Rough figures, taken from calculations and perturbed at random

According to approximate HSE06, C on the O sublattice immediately neighbouring substitutional Ca on the Hf site in monoclinic HfO2 (P21/c) (remark: the host may rearrange around C_O–Ca_Hf(+4); the host may rearrange around C_O(+6); C_O(+6) may not be converged) has a binding energy (positive if they attract) (C_O(+6) + Ca_Hf(-2) → C_O–Ca_Hf(+4)) of 3.49 eV.